Formula  Space group  System  Method  Result
Ga2VIr5B2  P4/mbm  (110) facet  ML-RPBE  DFT (RPBE) adsorption energy for O* -0.5 eV
RbIn6Ga  R-3m  (0001) facet  ML-RPBE  DFT (RPBE) adsorption energy for H* 0.1 eV
Lu15Sb3As2Se10  P63/mmc  (10-12) facet  an ML model of the study of adsorption in HSE06+D4 (starting from r2SCAN's structures)  adsorption energy of fluorine from HSE06 with the D4 dispersion correction -3.3 eV
LaYCo  P21/m  (011) facet  ML-DFT (r2SCAN)  meta-GGA (r2SCAN) adsorption energy for *O -3.2 eV
Sc8C3NSe3  R-3m  (0001) facet  ML-RPBE  DFT (RPBE) adsorption energy for N* -1.5 eV
Ni3Zn13Mg2  Cmmm  (313) facet  an ML model of the study of adsorption in HSE06+D4 (starting from r2SCAN's structures)  adsorption energy of hydrogen from HSE06 with the D4 dispersion correction -0.5 eV
Y12Cu5Sn  Immm  (110) surface  ML-DFT (r2SCAN)  meta-GGA (r2SCAN) adsorption energy for *H -1.2 eV
Ni3MgSi4  P21/m  (201) facet  ML-DFT (r2SCAN)  meta-GGA (r2SCAN) adsorption energy for *H -0.7 eV
SrTaN2  I41/amd  (001) facet  ML-RPBE  DFT (RPBE) adsorption energy for O* -1.3 eV
Ir11Pt8  Pnma  (100) facet  ML-DFT (r2SCAN)  meta-GGA (r2SCAN) adsorption energy for *H -0.7 eV
Ti7GaN2  Fm-3m  (110) surface  ML-DFT (r2SCAN)  meta-GGA (r2SCAN) adsorption energy for *F -3.1 eV
C13H12N2O2  P-1  (111) surface  an ML model of the study of adsorption in HSE06+D4 (starting from r2SCAN's structures)  adsorption energy of hydrogen from HSE06 with the D4 dispersion correction 0.2 eV
Ta8VCu4S8  R-3m  (0001) facet  ML-DFT (r2SCAN)  r2SCAN-calculated adsorption energy E_ads for OH -0.5 eV
NTa16C8P4Se8  P3m1  (0001) facet  ML-DFT (r2SCAN)  meta-GGA (r2SCAN) adsorption energy for *N 2.2 eV
Cu3ZrS4  C2/m  (001) facet  ML-DFT (r2SCAN)  meta-GGA (r2SCAN) adsorption energy for *F 0.4 eV
MnPd4Zn3  R-3m  (01-18) surface  ML-DFT (r2SCAN)  meta-GGA (r2SCAN) adsorption energy for *O 0.1 eV